Output of a DFT surrogate for real and hypothetical materials (not simulated directly).

| compound | space group | theory | compression modulus [GPa] |
|---|---|---|---|
| GaPtNi | No. 2 | ML-r²SCAN | 195 |
| CuTe4Ir3Pd5 | No. 215 | ML-r²SCAN+rVV10 | 157 |